Learned estimates of DFT results for known or invented materials:

## CaMo3N6Sr2 (space group #194), T = 300 K
ML-r²SCAN results
median speed (heat carriers): 3.7 km/s

## YMg4Cu5 (space group P4/mmm)
ML-r²SCAN results
unscreened plasma energy of free electrons: 6.6 eV